Estimated by a model fitted to DFT

Within ML-r2SCAN+rVV10, a P6̄m2 NbN (101̄0)/Im3̄m Na (110) junction is found to have a work of interfacial separation of 1.38 J m-2. Within ML-r2SCAN+rVV10, the Pt₃Sn (111)/SiC (101̄0) (4H type) interface (remark: this method failed its lab check) is found to have a work of separation (WoS) of 3.42 J m-2. a Fm3̄m Ca (111)/Ibam Ti₆Ge₅ (010) junction was studied in ML-r2SCAN+rVV10, where its work of interfacial separation equals 1.93 J m-2. a Pm3̄m NbRh₃ (110)/P6₃/mmc Nb₄AlC₃ (0001) junction was studied in ML-r2SCAN+rVV10, where its work of interfacial separation equals 5.24 J m-2. Within ML-r2SCAN+rVV10, a P6₃/mmc Mg (0001)/Pm3̄n Nb₃Ge (111) junction is found to have a work of interfacial separation of 2.09 J m-2. Within ML-r2SCAN+rVV10, Ir(111) on Ti-ended Ti2SnC(0001) (211 MAX structure) (remark: this method has passed no lab check, and failed one on pairs that react) is found to have a work of separation (WoS) of 6.08 J m-2. Within ML-r2SCAN+rVV10, a Cmcm YGe (010)/Pn3̄m Cu₂O (110) junction (remark: this method failed a lab check: work of separation) is found to have a work of interfacial separation of 2.63 J m-2. Within ML-r2SCAN+rVV10, a Pm3̄m TbZn (111)/R3̄m PtCoO₂ (011̄2) junction is found to have a work of interfacial separation of 3.58 J m-2. a P2₁/c Pt₅Se₄ (001)/P4/mmm FePt (101) junction was studied in ML-r2SCAN+rVV10, where its work of interfacial separation equals 1.95 J m-2. Within ML-r2SCAN+rVV10, a Pm3̄m SrMnO₃ (100)/P4̄3m Cu₃VSe₄ (100) junction is found to have a work of interfacial separation of 1.22 J m-2. a P6̄m2 MoP (101̄0)/R3̄m CuCrO₂ (11̄02) junction was studied in ML-r2SCAN+rVV10 (remark: this method failed a lab check: work of separation), where its work of interfacial separation equals 1.12 J m-2. Within ML-r2SCAN+rVV10, Aem2 Ta3S2(010) on Im-3m Nb(110) is found to have a work of interfacial separation of 2.25 J m-2. an I4/mcm Pt₃Ge (211)/P6₃/mmc MnAs (101̄0) junction was studied in ML-r2SCAN+rVV10, where its work of interfacial separation equals 2.3 J m-2. a R3m NiS (112̄0)/P4₂/mnm V₈N (100) junction was studied in ML-r2SCAN+rVV10, where its work of interfacial separation equals 4.42 J m-2. Within ML-r2SCAN+rVV10, a Pa3̄ PdSb₂ (111)/P6₃/mmc Hf₂S (0001) junction is found to have a work of interfacial separation of 3.44 J m-2. a Fm3̄m ThSe (100)/Pm3̄m YZn (111) junction was studied in ML-r2SCAN+rVV10, where its work of interfacial separation equals 1.56 J m-2. Within ML-r2SCAN+rVV10, a Fm3̄m RbCl (110)/P3₁21 BiPO₄ (101̄0) junction is found to have a work of interfacial separation of 0.62 J m-2. Within ML-r2SCAN+rVV10, a P6₃/mmc Li₃As (0001)/Fm3̄m CeO₂ (111) junction is found to have a work of interfacial separation of 0.97 J m-2. Within ML-r2SCAN+rVV10, the Sr (111)/rutile-structured IrO₂ (101) interface (remark: this method has passed no lab check, and failed one on pairs that react) is found to have a work of separation (WoS) of 3.16 J m-2. Within ML-r2SCAN+rVV10, Imma Zn2SnO4(101) [spinel (111)] on Pnma BaCO3(001) is found to have a work of interfacial separation of 1.39 J m-2. C2/c BiVO4(010) on R-3m B6O(01-12) was studied in ML-r2SCAN+rVV10, where its work of interfacial separation equals 3.24 J m-2. an I4/mmm VNi₃ (101)/P6̄m2 InSe (0001) junction was studied in ML-r2SCAN+rVV10 (remark: this method failed a lab check: work of separation), where its work of interfacial separation equals 1.78 J m-2. Within ML-r2SCAN+rVV10, a P3̄m1 Ge₂Sb₂Te₅ (0001)/R3̄ BiI₃ (011̄2) junction is found to have a work of interfacial separation of 0.21 J m-2. a F4̄3m NiMnSb (111)/I4̄ BAsO₄ (100) junction was studied in ML-r2SCAN+rVV10 (remark: this method failed a lab check: work of separation), where its work of interfacial separation equals 1.81 J m-2. Within ML-r2SCAN+rVV10, a P4/nmm LaCuOS (001)/Pm3̄m ScF₃ (100) junction is found to have a work of interfacial separation of 0.4 J m-2. P-3m1 Ag2F(01-11) on F-43m AgI(110) was studied in ML-r2SCAN+rVV10 (remark: this method failed a lab check: work of separation), where its work of interfacial separation equals 0.66 J m-2. Pm-3m AuZn(110) on Fd-3m LuRh2(110) was studied in ML-r2SCAN+rVV10, where its work of interfacial separation equals 3.26 J m-2. Within ML-r2SCAN+rVV10, a Pm3̄m RbHgF₃ (100)/P4̄m2 HgCdTe₂ (001) [zincblende (100)] junction is found to have a work of interfacial separation of 0.54 J m-2. P63/mmc Ru(0001) on Pnma SrGd2O4(001) was studied in ML-r2SCAN+rVV10 (remark: this method failed a lab check: work of separation), where its work of interfacial separation equals 1.62 J m-2. Within ML-r2SCAN+rVV10, a Pbam Ru₅Si₃ (010)/Pnma Sr₂Sn (100) junction (remark: this method failed a lab check: work of separation) is found to have a work of interfacial separation of 1.92 J m-2. Within ML-r2SCAN+rVV10, a R3̄m RbLuS₂ (0001)/R3̄m RbHoS₂ (0001) junction is found to have a work of interfacial separation of 1.26 J m-2. Within ML-r2SCAN+rVV10, a Fm3̄m Rh (100)/Pnma GdScO₃ (100) junction (remark: this method failed a lab check: work of separation) is found to have a work of interfacial separation of 2.17 J m-2.